Estimates for ideal, clean interfaces

With ML-estimated r2SCAN+rVV10, we obtain for NaTmS2(10-14) (R-3m) with a TiSb2(101) (I4/mcm) overlayer (remark: this method failed a lab check: work of separation) a work of separation of 0.68 J/m².
Calculations on CsN3(112) (I4/mcm) with a MgF2(100) (P4_2/mnm) overlayer with ML-estimated r2SCAN+rVV10 yield a work of separation of 0.5 J/m².
Calculations on ZrB2(11-20) (P6/mmm) with an ErMg(111) (Pm-3m) overlayer with ML-estimated r2SCAN+rVV10 yield a work of separation of 3.38 J/m².
With ML-estimated r2SCAN+rVV10, we obtain for Pm-3m YAg(111) on F-43m HoNiSb(110) (remark: this method failed a lab check: work of separation) a work of separation of 2.16 J/m².
With ML-estimated r2SCAN+rVV10, we obtain for MnPd(110) (P4/mmm) with a V6Si5(011) (Ibam) overlayer a work of separation of 3.42 J/m².
Calculations on Bi4Te3(01-15) (R-3m) with a HfN(100) (Fm-3m) overlayer with ML-estimated r2SCAN+rVV10 (remark: this method failed a lab check: work of separation) yield a work of separation of 1.4 J/m².
Calculations on C2/m Ni3Sn4(001) on R-3m PtCoO2(0001) with ML-estimated r2SCAN+rVV10 yield a work of separation of 4.43 J/m².
With ML-estimated r2SCAN+rVV10, we obtain for BaTiO3(100) (P4mm) with an In4Se3(100) (Pnnm) overlayer a work of separation of 0.85 J/m².
With ML-estimated r2SCAN+rVV10, we obtain for rutile-structured TiO2(100) with an Ir(111) overlayer (remark: this method failed a lab check: a work of adhesion's change between two substrates) a work of separation of 0.98 J/m².
Calculations on BaCl2(100) (Pnma) with a Pt(111) (Fm-3m) overlayer with ML-estimated r2SCAN+rVV10 (remark: this method failed a lab check: work of separation) yield a work of separation of 0.73 J/m².
Calculations on MgCu2(100) (Fd-3m) with a PdGa(100) (P2_13) overlayer with ML-estimated r2SCAN+rVV10 yield a work of separation of 2.76 J/m².
With ML-estimated r2SCAN+rVV10, we obtain for Sr2GeSe4(010) (Ama2) with a NbSb2(001) (C2/m) overlayer (remark: this method failed a lab check: work of separation) a work of separation of 1.05 J/m².
With ML-estimated r2SCAN+rVV10, we obtain for Mo(100) (Im-3m) with a Ni2Si(100) (Pnma) overlayer a work of separation of 5.1 J/m².
Calculations on MgSiN2(100) (Pna2_1) with a Cu2MgSiSe4(110) (Pmn2_1) overlayer with ML-estimated r2SCAN+rVV10 yield a work of separation of 0.88 J/m².
With ML-estimated r2SCAN+rVV10, we obtain for PtF4(100) (Fdd2) with a RhF3(0001) (R-3c) overlayer a work of separation of 0.84 J/m².
Calculations on Cu3Au(111) (Pm-3m) with a GdSb(100) (Fm-3m) overlayer with ML-estimated r2SCAN+rVV10 yield a work of separation of 1.86 J/m².